Estimates for ideal, clean interfaces

compound	functional	remark	work of separation [J/m²]
film of MoC (11-20) on ErMg (100)	ML-r2SCAN+rVV10	-	3.5
film of Hf5Si3 (10-10) on MgSc2S4 (110)	ML-r2SCAN+rVV10	this method failed a lab check: work of separation	2.23
film of HoMg (100) on CaS (100)	ML-r2SCAN+rVV10	this method failed a lab check: work of separation	0.84
film of AlB2 (10-11) on HoHg (111)	ML-r2SCAN+rVV10	-	2.37
film of LaBi (100) on Rb2Se (111)	ML-r2SCAN+rVV10	this method failed a lab check: work of separation	0.28
film of Ag (100) on Hf2Si (211)	ML-r2SCAN+rVV10	-	2.68
film of ilmenite-type CaSnO3 (01-12) on BP (110)	ML-r2SCAN+rVV10	-	1.11
film of Pd4S (001) on Ag2F (10-10)	ML-r2SCAN+rVV10	-	1.95
film of HgPo (110) on Nb3Pt (110)	ML-r2SCAN+rVV10	-	2.88
film of MgCu2 (110) on LaNi2 (110)	ML-r2SCAN+rVV10	-	3.16
film of TaSe3 (001) on LaPd3 (110)	ML-r2SCAN+rVV10	-	1.8
I4/mmm MoSi2(001) on P-1 HfZrO4(001) [baddeleyite (001)]	ML-r2SCAN+rVV10	this method failed a lab check: work of separation	1.77
film of ZrGe (010) on trigonal SiO2 (10-10)	ML-r2SCAN+rVV10	this method failed a lab check: work of separation	2.72
I-42d CuGaS2(101) on Pm-3m TlBr(110)	ML-r2SCAN+rVV10	-	0.52
I4/mmm Ca2ZnN2(001) on Pa-3 MgTe2(100)	ML-r2SCAN+rVV10	-	0.51
film of Nb3Te (110) on Pd5B2 (100)	ML-r2SCAN+rVV10	-	4.3